ML-r²SCAN+rVV10 predicts that the (112̄0) surface of K₂BrCl₅ (space group R3̄m, no. 166) has a γ_surf of 0.19 J m-2.

ML-HSE06+SOC gives In0.75Ga0.25As/GaAs0.4375P0.5625 on In0.375Al0.625As(001) (remark: this method failed a lab check) a valence-band edge of In₀.₇₅Ga₀.₂₅As above that of GaAs₀.₄₃₇₅P₀.₅₆₂₅ of 0.12 eV.